Estimates, from a fitted model

For each compound: ML-estimated atomic volume [Å³/atom]; ML-estimated heat of formation [eV/atom]; ML-estimated rigidity modulus [gigapascals]
CrCu3O4 = 10.9 -1.26 41.2
H8PtC4Se2I2 = 15.5 -0.03 5.8
Al2NiO3.75S0.25 (No. 227) = 9.8 -2.77 93
Yb2Cu6P5 = 14.9 -0.61 46.4
Sr2PtSe2O10 = 14.3 -1.64 27.4
YGaAsO = 18.6 -2.05 41.1
Te2Ag2P2Se11 = 27 -0.10 10.3
Fm-3m K2FeCoC6N5.98Sb0.02 = 15.8 -0.14 22.3
DySb2BrO4 = 16.6 -2.20 37.1
CeMgAg2 = 23 -0.22 19.6
NaCuCO3F (No. 26) = 11.4 -1.71 27.7
Sr3NbFe3C2O14 = 12.9 -2.37 31.0
Eu2Ti2Sb2O3 = 18.7 -2.36 41.8
Cr2CeSi2 = 17.1 -0.53 61
Li4O6P2Pt = 11.3 -2.36 32.5
B7CrY3 = 11.5 -0.66 146
Lu0.2ZnP0.8H8C3NO6 = 9.4 -1.09 12.2
Yb7TlFe4Ge12 = 19.1 -0.54 45.2
CoMoHSeO7 = 12.5 -1.36 23.4
K2Ti6S6 = 19.0 -1.49 36.4
Li9B3SbAsS10 = 18.4 -0.98 14.3
BaNbSF = 21 -2.38 37.0
PrCuZn2 = 19.0 -0.34 25.7
ordered K1.5Na0.5TaS6 = 25 -1.00 10.5